{"compound": "MgC₁₀", "space_group": "P-3m1", "method": "ML-r2SCAN", "Drude plasma frequency [eV]": 4.7}
{"compound": "glassy Si₀.₈₆Mg₀.₁Ta₀.₀₄Ox", "method": "ML-r2SCAN", "remark": "a learned potential made the glass", "estimated electronic band gap taking tail states into account [eV]": 4.3}
{"compound": "BaSrCaH₄Cl₂", "space_group": "I4mm", "method": "ML-r2SCAN", "shear elastic modulus [GPa]": 24}
{"compound": "Ca₈Ti₇VF₄₇", "space_group": "C2/c", "method": "ML-r2SCAN+U", "electron effective mass [m₀]": 31}
{"compound": "SrMg₃Se₄", "space_group": "P-43m", "system": "Li substituting for Sr (Li_Sr)", "method": "ML-r2SCAN with HSE06 band edges", "remark": "further charges may be stable", "acceptor ionization energy (-/0) [eV]": 1.2}
{"compound": "La(0001) [P6₃/mmc] contact on SrS₂(112) [I4/mcm]", "method": "ML-r2SCAN+rVV10 with HSE06 band edges", "remark": "this method failed a lab check", "n-type Schottky barrier height [eV]": 0.5}
{"compound": "amorphous antimony-tellurium-selenium-sulfur (18 at.% Sb, 20 at.% Te, 56 at.% Se and 6 at.% S)", "method": "ML-r2SCAN+D3", "remark": "a learned potential made the glass", "estimated bandgap without tail states [eV]": 1.1}
{"compound": "LiCa₃Sc₃Mn₄O₁₈", "space_group": "P2/m", "method": "ML-r2SCAN", "estimated bandgap energy [eV]": 0.0}